Estimates, from a fitted model

For each compound: ML-estimated direct band-gap energy [eV]; ML-estimated thermal conductivity λ [W/(m K)]; ML-estimated ΔH_f [eV/atom]; ML-estimated linear thermal expansion coefficient [10⁻⁶/K]; ML-estimated band gap E_g [electronvolts]
BeS₃: 3.01 4.84 -0.61 17 2.6
Cu₄SiSe₄: 1.58 0.86 -0.35 13 1.7
Sn₂CdMgAs₄: 0.90 3.59 -0.26 5.0 0.70
SrMg₂.₇Ni₀.₃Ti₄O₁₂: 3.56 2.84 -3.24 10 3.1
IrGe3As3: 1.11 5.5 -0.34 8 0.8
ZnAl₀.₁₉Ga₁.₈₁O₄: 5.13 8.6 -2.27 7.4 4.7
TaCuRb₂O₄ (P4̄2m): 3.47 1.30 -2.19 18 2.9
P8Se9: 2.63 2.54 -0.13 25 2.5
CeCN₂: 2.21 4.65 -1.09 11 2.7
Cd₃AsIr₂Cl₉: 3.50 0.74 -0.97 21 3.0
Zn0.63Mg0.37Se: 3.12 3.98 -1.10 7.1 3.2
EuAsSe3 (P21/c): 1.02 1.02 -1.05 14 1.1
IrSi₃As₂.₄P₀.₆: 1.59 8.2 -0.44 6.4 1.3
Ba₀.₄₆Mg₀.₅₄TiO₃: 3.91 2.99 -3.34 9 3.5
Ga₂NiSe₄: 1.17 3.68 -0.66 12 1.2
La₂ZnS₄: 2.74 1.38 -2.04 13 2.7